Sr2Au4Ge3Si in P-4m2
functional: ML-r2SCAN
plasma frequency: 5.05 eV

Cs4K2AlGaF12 in P-1
functional: ML-HSE06
estimated band gap: 8.18 eV

BL Hg3In2S6
functional: ML-r2SCAN+rVV10
remark: this method failed a lab check
work of separation: 0.443 J/m²

MgCd7Te8 in F-43m, no. 216
functional: ML-r2SCAN+rVV10
mean linear thermal expansion at 300 K: 4.8 ppm/K

HfFe4As2 in P42/mnm
functional: ML-r2SCAN
bulk modulus: 140 GPa

Ru2ZrAg(210) surface in Fm-3m, no. 225
functional: ML-r2SCAN
work function: 4.02 eV

HgCd(PO4)2 in P2_1/m, no. 11
functional: ML-r2SCAN+U
hole mass: 3.17 m_e

In6Ag3Te4As3S2 in P-3m1, no. 164
functional: ML-HSE06
estimated band gap: 0.14 eV

film of orthorhombic Al2TiO5(010) on orthorhombic Ag2SiO3(011)
functional: ML-r2SCAN+rVV10
remark: this method failed a lab check
work of separation: 1.25 J/m²

PtTe3(110) surface in Pnnm, no. 58
functional: ML-r2SCAN+rVV10
work function: 4.75 eV

a-TaO1.82N0.45/ML MoS2 gate stack
functional: ML-r2SCAN with hybrid band edges
remark: a learned potential made the glass; this method failed a lab check
electron barrier: 0.82 eV

amorphous Al53Mg41B6 oxynitride with 8% N
functional: ML-r2SCAN+rVV10
remark: a learned potential made the glass
density: 2.95 g/cm³